Surrogate-model predictions

With ML-r2SCAN+rVV10, we obtain for a cubic HoTl(100)/cubic Cu3Au(100) junction a W_sep of 3.2 J/m².
Calculations on a rhombohedral Ni3S2(10-11)/SiC(110) [F-43m] junction with ML-r2SCAN+rVV10 (remark: this method failed a lab check: work of separation) yield a W_sep of 1.79 J/m².
With ML-r2SCAN+rVV10, we obtain for F-43m NbRuSb(100) on Imma Zn2SnO4(001) [spinel (100)] a W_sep of 1.87 J/m².
With ML-r2SCAN+rVV10, we obtain for a hexagonal Cd(10-11)/cubic HfW2(100) junction a W_sep of 3.14 J/m².
Calculations on P21/c MoO2(100) on C2/m CoGe(100) with ML-r2SCAN+rVV10 yield a W_sep of 1.7 J/m².
Calculations on a cubic NbC(100)/c-BN(100) junction with ML-r2SCAN+rVV10 (remark: this method failed a lab check: work of separation) yield a W_sep of 1.93 J/m².
Calculations on P4/mbm YB4(001) on R-3m GaGeTe(0001) with ML-r2SCAN+rVV10 (remark: this method failed a lab check: work of separation) yield a W_sep of 1.08 J/m².
Calculations on P6/mmm HfB2(10-11) on P63/mmc Zr2InN(0001) with ML-r2SCAN+rVV10 yield a W_sep of 4.36 J/m².